{"formula": "MgCd10Se18", "sg": "P-1", "xc": "ML-r2SCAN meta-GGA", "electronic permittivity": 8.7}
{"formula": "SnZnO3", "sg": "R-3", "xc": "ML-r2SCAN meta-GGA", "electronic permittivity": 4.23}